compound & symmetry & case & functional & valence band maximum below the vacuum level [eV] \\
\hline
tetragonal Li$_{2}$BaSiTe$_{4}$ & I-42m, no. 121 & (001) facet, from the bulk band edges & ML-HSE06 & 5.0 \\